## orthorhombic La$_2$Au$_5$Zn$_3$ (space group No. 72), V$_{Zn}$ migration, path: the easiest
ML-r2SCAN on a learned potential's paths results
migration energy: 0.76 eV

## Ga2O2NCl5 (space group P-1), (010) surface
ML-r2SCAN+rVV10 results
ionization potential: 7.87 eV

## amorphous SiO$_2$/HfO$_2$ with a mixed-oxide dipole layer (75% Lu, 25% Ra)
ML-r2SCAN results
remark: a learned potential made the glass; this method failed a lab check; the HfO2 is largely crystalline
V$_{th}$ shift: -0.492 V

## Pm-3m CsPbBr$_3$(110) on top of P6$_3$mc AlN(10-10), coincidence cell 4
ML-r2SCAN+rVV10 results
remark: this method failed a lab check
work of separation: 0.85 J m-2

## BeTe(001) with an YB$_{12}$ overlayer
ML-r2SCAN with HSE06 band edges results
remark: this method failed a lab check
electron injection barrier: 1.47 eV

## tetragonal K$_6$Po$_2$O (space group No. 126)
ML-r2SCAN+rVV10 results
effective mass (holes): 3.9 m_0

## cubic Rb$_2$LiMoCl$_6$(100) slab (space group No. 225)
ML-r2SCAN+U results
ionization potential: 5.60 eV

## monoclinic AgNpBr$_5$ (space group No. 15)
ML-r2SCAN+rVV10 results
conduction-band effective mass: 15.4 m_0

## cubic AlW$_4$Se$_8$ (space group No. 216), pair of Se_W and W_Se antisite defects, charge: 0
ML-r2SCAN+rVV10 results
formation energy of a pair of neighbouring anti-site defects: 5.19 eV

## amorphous 43.9Y$_2$O$_3$-56.1HfO$_2$ (mol%)
ML-r2SCAN+rVV10 results
remark: a learned potential made the glass
formation energy relative to the pure elements: -3.77 eV/atom

## TiN(001) on a ZnWO$_4$(010) substrate
ML-r2SCAN+rVV10 with HSE06 band edges results
electron injection barrier: 0.16 eV

## CrGe2O6 (space group P42/mnm)
ML-r2SCAN results
enthalpy of formation: -1.92 eV/atom

## AlGaN$_2$(0001) with a LaSi$_2$ overlayer
ML-r2SCAN results
energy per unit interface area: 0.73 J m-2

## cubic GaGe$_{53}$ (space group No. 216)
ML-r2SCAN results
bulk modulus B$_0$: 67 GPa

## monolayer SnSe on a ZrSiSe electrode
ML-r2SCAN+rVV10 results
unrelaxed interfacial cleavage energy: 0.38 J m-2

## Al$_3$Sc(111) on a VSi$_2$(0001) substrate
ML-r2SCAN+rVV10 results
remark: this method failed a lab check
work of separation: 2.88 J m-2

## monoclinic BaMg$_2$Zn$_3$Cu$_3$ (space group No. 12)
ML-r2SCAN results
estimated VBM–CBM gap: 0.00 eV

## orthorhombic LaInPt$_2$Ga$_4$ (space group No. 38)
ML-r2SCAN results
unscreened plasma frequency: 4.46 eV

## junction between In$_{0.25}$Al$_{0.75}$As$_{0.5625}$P$_{0.4375}$ and Ge on InAs$_{0.6875}$P$_{0.3125}$(001)
ML-HSE06 with spin–orbit coupling results
remark: this method failed a lab check
barrier height for electrons going from In$_{0.25}$Al$_{0.75}$As$_{0.5625}$P$_{0.4375}$ to Ge: -0.50 eV

## 2L-Sn$_2$As$_2$Te$_5$
ML-r2SCAN+rVV10 results
remark: this method failed a lab check
work of separation: 0.346 J m-2

## I41/amd YSi2(103) on P4/mbm Mo3B2(100)
ML-r2SCAN+rVV10 results
remark: this method failed a lab check
work of separation: 3.87 J m-2

## monoclinic Bi$_2$(SO$_3$)$_3$(011) slab (space group No. 14), from the bulk band edges
ML-r2SCAN results
ionization potential: 7.15 eV

## IrSbS (space group P213), Sb vacancy
ML-r2SCAN with HSE06 band edges results
remark: further charges may be stable
acceptor ionization energy (-1/0): 1.16 eV

## orthorhombic Dy$_2$ReC$_2$ (space group No. 62)
ML-r2SCAN results
remark: 4f levels left out
estimated VBM–CBM gap: 0.00 eV

## orthorhombic Mn$_2$BiTe(010) slab (space group No. 57)
ML-r2SCAN results
work function: 4.46 eV

## trigonal Sm$_3$Ni$_3$Sb$_6$MoP$_2$ (space group No. 156)
ML-r2SCAN results
unscreened plasma frequency: 2.89 eV

## rhombohedral ZnMg(SO$_4$)$_2$ (space group No. 148), 300 K
ML-r2SCAN results
monoisotopic lattice thermal conductivity: 3.4 W/(m·K)

## solid solution of potassium in gold at a temperature of 800 K
ML-r2SCAN results
grain boundary segregation free energy: -0.92 eV

## AgGaTe2 (space group I-42d), Ga on Te's site, in the growth that favours it most
ML-r2SCAN+rVV10 with HSE06 band edges results
remark: further charges may be stable
defect formation energy with E$_F$ halfway between the VBM and CBM: 2.09 eV

## amorphous Sb$_{40}$Ge$_{37}$Te$_{23}$
ML-HSE06 results
remark: a learned potential made the glass
estimated band gap excluding tail states: 1.20 eV

## TaSi3 on amorphous SiO2
ML-r2SCAN results
remark: a learned potential made the glass
work of separation with slabs frozen at the interface geometry: 0.55 J m-2

## orthorhombic Ba$_2$PtSi$_3$(010) slab (space group No. 25)
ML-RPBE results
energy of hydrogen adsorption with the revised Perdew–Burke–Ernzerhof (RPBE) functional: -0.24 eV